Properties predicted by machine learning for materials that may not exist (not calculations).

Crystal, Functional, Interface dipole [eV]
Ag₃Sn (100) (Pmmn)/LaNbO₄ (010) (C2/c) interface, ML-r2SCAN+rVV10, 0.57
SrAu₂O₄ (100) (I4₁/a)/Al₂O₃ (0001) (R3̄c) interface, ML-r2SCAN+rVV10, 0.25
SiO₂ (011̄1) (P3₂21)/BiNbO₄ (100) (Pnna) interface, ML-r2SCAN+rVV10, 1.87
CdS (101̄0) (P6₃mc)/SrTiO₃ (110) (Pm3̄m) interface, ML-r2SCAN+rVV10, 0.68
ZrMo₂ (111) (Fd3̄m)/4H SiC (0001)A interface, ML-r2SCAN+rVV10, -0.11
Nb₂C (100) (Pnma)/BiOF (001) (P4/nmm) interface, ML-r2SCAN+rVV10, -0.29
SrHfO₃ (010) (Pnma)/LaOS (201) (Cmce) interface, ML-r2SCAN+rVV10, -0.44
ZrMo₂ (100) (Fd3̄m)/Ga₂O₃ (100) (C2/m) interface, ML-r2SCAN+rVV10, -0.54
R-3m RbHoO2(0001) on P-3m1 HfSe2(0001), ML-r2SCAN+rVV10, -3.64
Pnma PbBr2(100) on P-4m2 InGaP2(112) [zincblende (110)], ML-r2SCAN+rVV10, 0.36
"Hf₅Al₃N (101̄0) (P6₃/mcm)/PbF₂ (111) (Fm3̄m) interface, coincidence cell 3", ML-r2SCAN+rVV10, 0.90
Pnma SrSnO3(010) on F-43m BeTe(110), ML-r2SCAN+rVV10, -1.18
CdF₂ (111) (Fm3̄m)/MoS₂ (0001) (R3m) interface, ML-r2SCAN+rVV10, 0.31
"LiCl (100) (Fm3̄m)/LaOF (101) (P4/nmm) interface, coincidence cell 2", ML-r2SCAN+rVV10, 0.35
TbNiSb (100) (F4̄3m)/Ba₄Ta₂O₉ (101̄2) (P6₃/m) interface, ML-r2SCAN+rVV10, 2.07
HfO₂ (010) (Pbca)/Sr₂Ge (100) (Pnma) interface, ML-r2SCAN+rVV10, 1.60
Fm-3m Ni(111) on F-43m AlAs(110), ML-r2SCAN+rVV10, 0.49
P63/mmc Nb2AlC(0001) on P21/c Pb2O3(10-1), ML-r2SCAN+rVV10, 0.07
"TaS₂ (0001) (P6₃/mmc)/Sr₂Si (001) (Pnma) interface, coincidence cell 2", ML-r2SCAN+rVV10, 3.63
YP (100) (Fm3̄m)/BaNiO₃ (101̄0) (P6₃/mmc) interface, ML-r2SCAN+rVV10, 1.38
F-43m ZnS(100) on C2/m Al2O3(100), ML-r2SCAN+rVV10, 0.66
Mo₂B (211) (I4/mcm)/MoO₃ (100) (Pnma) interface, ML-r2SCAN+rVV10, -1.80
ZnPtF₆ (011̄2) (R3̄)/ZnO₂H₂ (010) (P2₁2₁2₁) interface, ML-r2SCAN+rVV10, 1.42
GaN (112̄0) (P6₃mc)/Ba₃GeO₅ (001) (I4/mcm) interface, ML-r2SCAN+rVV10, 3.10
Sc₂S₃ (111) (Fddd)/TaON (100) (P2₁/c) interface, ML-r2SCAN+rVV10, -0.36
P63/mmc Nb2AlC(0001) on C2/c V2Se9(110), ML-r2SCAN+rVV10, -0.08
Ti₃Al (0001) (P6₃/mmc)/KNO₃ (112̄0) (R3m) interface, ML-r2SCAN+rVV10, 0.53
PtCoO₂ (0001) (R3̄m)/SnF₃ (100) (Fm3̄m) interface, ML-r2SCAN+rVV10, -0.37
"Sr₃V₂O₈ (0001) (R3̄m)/NiFe₂O₄ (011) (Imma) [spinel (111)] interface, coincidence cell 3", ML-r2SCAN+rVV10, -2.12
SnS₂ (0001) (P3̄m1)/CaTiSiO₅ (100) (P2₁/c) interface, ML-r2SCAN+rVV10, 0.01
YN (100) (Fm3̄m)/SiO₂ (011̄1) (P3₂21) interface, ML-r2SCAN+rVV10, -3.20
Ge (110) (Fd3̄m)/Na₂HgO₂ (110) (I4/mmm) interface, ML-r2SCAN+rVV10, 1.68